Surrogate-model predictions

β-Ga2O3, F occupying one O site next to one P atom in place of a host O atom | ML-predicted HSE06 | binding energy (positive if they attract) (F_O(+1) + P_O(+3) → F_O–P_O(+4)): -0.7 eV
monoclinic HfO2, nearest-neighbour pair of substitutional In on the Hf site and an empty Hf lattice site | estimated HSE06 | equilibrium binding energy at the host's own trapped hole's level: 0.46 eV
ZrO2, interstitial Ru in charge state 0, monoclinic | ML-predicted r2SCAN | activation energy for migration: 2.53 eV
rutile GeO2, nearest-neighbor pair of a Co atom at an interstitial site and substitutional F on the O sublattice | ML-HSE06 | binding energy of the +4 complex: -1.06 eV